{"compound": "Ir(111)/ReB2(10−10) stack", "method": "ML-r2SCAN+rVV10", "remark": "this method failed a lab check", "W_sep [J/m2]": 5.18}
{"compound": "F2 Ge1 O4 Sc2", "space_group": "Pnma", "system": "fluorine-on-oxygen antisite defect", "method": "ML-r2SCAN with HSE06 band edges", "remark": "further charges may be stable", "(0/-1) charge transition level above the VBM [eV]": 4.62}
{"compound": "Co6 Mg2 Ta5 Y4 Zr3", "space_group": "Pmmn", "method": "ML-r²SCAN", "Drude plasma frequency [eV]": 1.95}
{"compound": "Li1 O2 Tb1", "space_group": "Pnma", "method": "ML-HSE06, on the structure from r2SCAN+U", "optical permittivity ε_opt": 3.42}
{"compound": "Na2Mg3Pb2", "space_group": "P21/m", "method": "ML-r²SCAN", "E_form [eV per atom]": -0.20}
{"compound": "amorphous Si0.67Sc0.33O1.035N0.533", "method": "an ML model of a learned potential", "mass density [g cm⁻³]": 2.99}
{"compound": "In1 S3", "space_group": "P21/m", "system": "indium vacancy defect", "method": "ML-r2SCAN+rVV10 with HSE06 band edges", "remark": "further charges may be stable", "(0/-1) charge transition level above the VBM [eV]": 0.47}
{"compound": "Ge1 Hg2 P4 Si1", "space_group": "I-4", "system": "terbium substituting for mercury", "method": "ML-HSE", "remark": "further charges may be stable; 4f levels left out", "(+1/0) charge transition level above the VBM [eV]": 1.38}
{"compound": "amorphous Si0.67Y0.33O1.138N0.465", "method": "ML-r²SCAN", "remark": "a learned potential made the glass", "ε(0)": 10.2}
{"compound": "Rh3V7", "space_group": "C2/m", "system": "(510) surface", "method": "ML-r2SCAN+rVV10", "vacuum work function [eV]": 4.62}
{"compound": "film of Ru3Cr on a-HfO2", "method": "ML-r²SCAN", "remark": "a learned potential made the glass", "W_sep (unrelaxed) [J/m2]": 2.24}
{"compound": "Nb(110)/hexagonal MoS2(0001) interface", "method": "ML-r2SCAN+rVV10 with HSE06 band edges", "remark": "this method failed a lab check", "Schottky barrier height for electrons [eV]": 0.67}